According to ML-r2SCAN with HSE06's shift, amorphous Al63Na37 oxide (remark: a learned potential made the glass; this method failed a lab check) has a predicted optical band gap E_g from the Tauc plot of 4.93 eV.
At the ML-r2SCAN with HSE06's shift level, Se-Ge-In glass (21 at.% Ge and 7 at.% In, balance Se) (remark: a learned potential made the glass; this method failed a lab check) shows a predicted optical band gap E_g from the Tauc plot of 1.66 eV.
At the ML-r2SCAN with HSE06's shift level, amorphous Hf50Mg31W19 oxide (remark: a learned potential made the glass; this method failed a lab check) shows a predicted optical band gap E_g from the Tauc plot of 4.33 eV.
According to ML-r2SCAN with HSE06's shift, glassy Ga-As-Hf-Sb (16 at.% As, 15 at.% Hf and 13 at.% Sb, balance Ga) (remark: a learned potential made the glass; this method failed a lab check) has a predicted optical band gap E_g from the Tauc plot of 1.26 eV.
According to ML-r2SCAN with HSE06's shift, amorphous Si71Ti29 oxynitride with 60% N (remark: a learned potential made the glass; this method failed a lab check) has a predicted optical band gap E_g from the Tauc plot of 3.37 eV.
According to ML-r2SCAN with HSE06's shift, silicon germanium hafnium indium oxide glass (Si0.3Ge0.29Hf0.27In0.14O1.93) (remark: a learned potential made the glass; this method failed a lab check) has a predicted optical band gap E_g from the Tauc plot of 4.84 eV.
At the ML-r2SCAN with HSE06's shift level, Te-Se-Si-Ge glass (32 at.% Se, 11 at.% Si and 9 at.% Ge, balance Te) (remark: a learned potential made the glass; this method failed a lab check) shows a predicted optical band gap E_g from the Tauc plot of 0.90 eV.
According to ML-r2SCAN with HSE06's shift, amorphous Al68Nb18Hf14 oxide (remark: a learned potential made the glass; this method failed a lab check) has a predicted optical band gap E_g from the Tauc plot of 4.46 eV.
At the ML-r2SCAN with HSE06's shift level, tantalum hafnium titanium bismuth oxide glass (Ta0.41Hf0.33Ti0.17Bi0.09O2.16) (remark: a learned potential made the glass; this method failed a lab check) shows a predicted optical band gap E_g from the Tauc plot of 4.32 eV.
According to ML-r2SCAN with HSE06's shift, Te-Ge-In-As glass (22 at.% Ge, 17 at.% In and 3 at.% As, balance Te) (remark: a learned potential made the glass; this method failed a lab check) has a predicted optical band gap E_g from the Tauc plot of 0.61 eV.
According to ML-r2SCAN with HSE06's shift, Se-Ag-As glass (17 at.% Ag and 9 at.% As, balance Se) (remark: a learned potential made the glass; this method failed a lab check) has a predicted optical band gap E_g from the Tauc plot of 0.87 eV.
At the ML-r2SCAN with HSE06's shift level, amorphous Si-B-Zr-O-N (cation ratio Si:B:Zr = 74:18:8, N/(N+O) = 0.2) (remark: a learned potential made the glass; this method failed a lab check) shows a predicted optical band gap E_g from the Tauc plot of 4.82 eV.